formula	space group	system	method	work function [eV]
Nd2Pt3Si	R-3m	(10-17) surface	ML-r2SCAN	3.08